compound; theory; remark; total dielectric constant (electronic + ionic)
amorphous SiTeS (atomic ratio Si:Te:S = 19:76:5); ML-r²SCAN; a learned potential made the glass; 18.8
amorphous Sb71Al29 oxynitride with 20% N; ML-r²SCAN; a learned potential made the glass; 18.0
amorphous Hf34Zn28Ni25Al13 oxide; ML-r²SCAN; a learned potential made the glass; 15.3
amorphous Hf–Nb–Al–Zr–O (15.9 at.% Hf, 7.3 at.% Nb, 6.6 at.% Al, 3.3 at.% Zr and 66.8 at.% O); ML-r²SCAN; a learned potential made the glass; 18.5
amorphous Hf–Pb–Y–O (21.3 at.% Hf, 8.6 at.% Pb, 7.5 at.% Y and 62.5 at.% O); ML-r²SCAN; a learned potential made the glass; 20.6
amorphous AlS (atomic ratio Al:S = 59:41); ML-r²SCAN; a learned potential made the glass; 10.4
amorphous La–Zr–Si–O (18.2 at.% La, 14.5 at.% Zr, 3.6 at.% Si and 63.6 at.% O); ML-r²SCAN; a learned potential made the glass; 22.7
amorphous La67Ti20Cu8Ta5 oxide; ML-r²SCAN; a learned potential made the glass; 24.6
amorphous Si–Te–Sn–O (19.3 at.% Si, 8.7 at.% Te, 5.3 at.% Sn and 66.7 at.% O); ML-r²SCAN; a learned potential made the glass; 7.6
amorphous Ga56In44 oxide; ML-r²SCAN; a learned potential made the glass; 13.6
amorphous Mg–Al–Si–Zr–O–N (16 at.% Mg, 14.6 at.% Al, 10.5 at.% Si, 4.6 at.% Zr, 27.2 at.% O and 27.2 at.% N); ML-r²SCAN; a learned potential made the glass; 11.2
amorphous Si55K24Mg21 oxide; ML-r²SCAN; a learned potential made the glass; 6.09